Machine-learning estimates, not calculations

Crystal & System & Theory & Remark & Result \\
\hline
ceria (CeO₂) & Cᵢ-Ceᵢ pair & ML-HSE06 & shallow levels aren't counted & transition level above valence band (+3/+1) 2.5 eV \\
monoclinic HfO₂ & In_{Hf}-P_{O} pair & surrogate HSE06 & shallow levels aren't counted & transition level above valence band (+2/-2) 2.72 eV \\